Q: What does ML-r²SCAN with HSE06's shift give for amorphous In13P35Te52 (remark: a learned potential made the glass; this method failed a lab check)?
A: The estimated Tauc band gap is 0.69 eV.

Task: estimate the ML-r2SCAN result for ScCu2Ga on an O-terminated diamond(001) substrate.
Answer: interfacial energy σ -4.91 J m⁻²

Task: estimate the ML-HSE06+SOC result for the InP/Mg0.25Zn0.75Se heterojunction, coherently strained to (001)-oriented GaAs (remark: this method failed a lab check).
Answer: band offset VBM(InP) − VBM(Zn0.75Mg0.25Se) 0.77 eV

Task: estimate the ML-r²SCAN+rVV10 with HSE06 band edges result for InSe monolayer/NiSi2(110) (remark: this method failed a lab check).
Answer: ΦBn 0.52 eV